Surrogate-model predictions

compound, system, functional, remark, acceptor level (0/-) below Ec [eV]
baddeleyite (zirconium oxide), nearest-neighbor In(Zr)–Si(Zr) pair, ML-predicted HSE06, shallow levels aren't counted, 4.23